# ML estimates for real and hypothetical materials

Nb2O5 (Pmmn), Br on O's site by ML-r²SCAN+rVV10 with HSE06 band edges (remark: further charges may be stable) -> (0/1+) CTL above the VBM 3.43 eV